Throughout this document, values are a machine-learned model's estimates of what the named functional would produce, not calculations or measurements. Some random noise has been added.

Note on V(110) bonded to V-terminated 211 MAX-type V2AlC(0001) with chlorine at 12.2 atoms per nm² in between (remark: not checked against measurements): work of separation (relaxed separated slabs minus the joined interface, per unit area, with the impurity on its preferred side) with ML-r2SCAN is 1.6 J m⁻².
With ML-HSE06, the binding energy Eb for neutral defects (energy released on pairing) for Ta at an interstitial site complexed with Au at an interstitial site in ZnTe is 1.24 eV.
Result for the F_Si–Ptᵢ pair in zinc blende Si₀.₅Ge₀.₅ (an ordered alloy), ML-HSE06 level, pair binding energy for neutral defects (positive = bound): 2.60 eV.
We consider substitutional bismuth on the Ge site at the PdSi/Ge(001) interface (remark: an idealized interface), for which the ML-r2SCAN segregation energy (final minus initial energy as the dopant leaves the semiconductor interior for the best interface site) is -1.53 eV.
Property: work of separation after relaxation; system: the Ta(110)/rock salt-type ZrN(001) stack with 8.6 atoms/nm² of zirconium between the layers (remark: this method has passed no lab check, and failed one on pairs that react); ML-r²SCAN+rVV10 value: about 3.1 J m⁻².
Modelling Ge on Zr's site next to interstitial Ta in HfZrO4 (Pc, an ordered alloy) with ML-HSE06, one finds that the association energy (neutral pair from neutral constituents, energy cost of separating the pair) is 3.6 eV.
If ML-r2SCAN is used for interstitial iron at the interface that Si(111) forms with CaAl2 (remark: an idealized interface), the resulting interface segregation energy (lowest-energy interface site minus semiconductor bulk site) is -2.1 eV.
The ML-HSE06 trapping energy (energy released when the neutral cluster binds one more neutral interstitial) for Si-I containing copper at an interstitial site attached to the vacancy-centred Mg4V cluster is 2.4 eV.
As for the InV complex in diamond cubic Si (Fd-3m) after capturing the Zn_i defect, the trapping energy (energy released when the neutral cluster binds one more neutral interstitial) with ML-HSE06 comes out at about 3.7 eV.
